Output of a DFT surrogate (not first-principles results).

With ML-DFT (r2SCAN), we obtain for a neutral Rh vacancy defect in Ag₄RhY₅ (space group P4/mmm) (at the Rh-rich extreme) a formation energy of 2.21 eV.

With ML-DFT (r2SCAN), we obtain for a neutral O vacancy in RbSnPO4 (space group P21/m) (O-rich) a formation energy of 4.41 eV.

With ML-DFT (r2SCAN), we obtain for a neutral Er vacancy defect in erbium dihydride (ErH₂) (space group Fm3̄m) (at the Er-rich extreme) a formation energy of 3.41 eV.

Calculations on a neutral N vacancy defect in N₃Tc₄ (space group I4/mmm) (at the N-rich extreme) with ML-DFT (r2SCAN) yield a formation energy of 0.96 eV.

Calculations on a neutral N vacancy defect in Eu₂GeN₂ (space group P4₂/mbc) (at the N-rich extreme) with ML-DFT (r2SCAN) yield a formation energy of 1.47 eV.

Calculations on a neutral U vacancy defect in CdPt₂U₂ (space group P4/mbm) (at the U-rich extreme) with ML-DFT (r2SCAN) yield a formation energy of 2.48 eV.

With ML-DFT (r2SCAN), we obtain for a neutral Na vacancy defect in Na₂O₇Te₂ (space group P1̄) (at the Na-rich extreme) a formation energy of 5.53 eV.

With ML-r2SCAN+rVV10, we obtain for a neutral O vacancy defect in Cu₃O₈P₂ (space group Cmce) (at the O-rich extreme) a formation energy of 3.70 eV.

Calculations on a neutral Rh vacancy in CuRhSnSe4 (space group Imma) (Rh-rich) with ML-DFT (r2SCAN) yield a formation energy of 2.85 eV.

Calculations on a neutral O vacancy defect in La₃Ni₂O₈Pb₃ (space group P4/mmm) (at the O-rich extreme) with ML-DFT (r2SCAN) yield a formation energy of 4.00 eV.

Calculations on a neutral La vacancy defect in Ce₄Fe₃La₂Te₁₂ (space group P6₃mc) (at the La-rich extreme) with ML-DFT (r2SCAN) yield a formation energy of 4.86 eV.

Calculations on a neutral O vacancy defect in CaLa₄O₁₃Ti₃ (space group P6₃) (at the O-rich extreme) with ML-DFT (r2SCAN) yield a formation energy of 5.89 eV.

With ML-DFT (r2SCAN), we obtain for a neutral Cu vacancy in AgCu2GeSe4 (space group I-42m) (Cu-rich) a formation energy of 0.98 eV.

With ML-hybrid DFT (HSE06), we obtain for a neutral O vacancy defect in Al₄O₈Sn (space group C2/m) (at the O-rich extreme) a formation energy of 5.00 eV.

Calculations on a neutral N vacancy in Al10Ge3N6 (space group R3m) (N-rich) with ML-DFT (r2SCAN) yield a formation energy of 4.24 eV.

Calculations on a neutral O vacancy in Zn2Ta2O7 (space group Fd-3m) (O-rich) with ML-hybrid DFT (HSE06) yield a formation energy of 4.69 eV.

With ML-r2SCAN+U, we obtain for a neutral O vacancy defect in CaFeMg₃₀O₃₂ (space group P4/mmm) (at the O-rich extreme) a formation energy of 6.77 eV.

Calculations on a neutral O vacancy defect in FFeO₃Sr₂ (space group P4/nmm) (at the O-rich extreme) with ML-r2SCAN+U yield a formation energy of 4.55 eV.

Calculations on a neutral Be vacancy defect in BBe₂LiS₄ (space group C2) (at the Be-rich extreme) with ML-DFT (r2SCAN) yield a formation energy of 4.42 eV.

With ML-r2SCAN+rVV10, we obtain for a neutral S vacancy defect in Bi₂Hf₂Na₄S₆Te₃ (space group P1̄) (at the S-rich extreme) a formation energy of 2.93 eV.

Calculations on a neutral O vacancy defect in Al₂Ir₂La₃O₁₂Sr (space group R3̄) (at the O-rich extreme) with ML-DFT (r2SCAN) yield a formation energy of 3.98 eV.

With ML-DFT (r2SCAN), we obtain for a neutral Bi vacancy defect in Bi₂S₆SnZr (space group Pmn2₁) (at the Bi-rich extreme) a formation energy of 2.42 eV.

With ML-DFT (r2SCAN), we obtain for a neutral Zn vacancy defect in Rh₃W₂Zn (space group P4/mmm) (at the Zn-rich extreme) a formation energy of 2.27 eV.

Calculations on a neutral O vacancy defect in trilithium phosphate (Li₃PO₄) (space group Pbca) (at the O-rich extreme) with ML-DFT (r2SCAN) yield a formation energy of 5.48 eV.